These calculated values have been blurred a little, so none is exact.

The approximate r²SCAN result for the segregation energy (from the interior of In0.5Ga0.5As) of Cu_i at the In0.5Al0.5As/In0.5Ga0.5As(001) heterointerface (sheet concentration of 1.44×10¹⁴ atoms/cm²) is about 0.10 eV.
We consider the Li interstitial at the interface between GaAs and the Ge(001) substrate (sheet concentration of 0.78×10¹⁴ atoms/cm²), for which the approximate r²SCAN segregation energy (from the interior of GaAs) is about -0.3 eV.
System: Sn in place of Al, Ga or In at the interface of In0.5Al0.5As on In0.5Ga0.5As(001) (1.44×10¹⁴ per cm²); functional: approximate r²SCAN; segregation energy (from the interior of In0.5Al0.5As): about -0.1 eV.
The approximate r²SCAN segregation energy (from the interior of AlN) for P substituting for N at the AlN/GaN(0001) heterointerface (sheet concentration of 0.71×10¹⁴ atoms/cm²) is -1.4 eV.
Q: What is the approximate r²SCAN segregation energy (from the interior of GaAs) for Si substituting for Al or Ga at the Al0.25Ga0.75As/GaAs(001) interface (sheet concentration of 0.78×10¹⁴ atoms/cm²)? A: 0.05 eV.
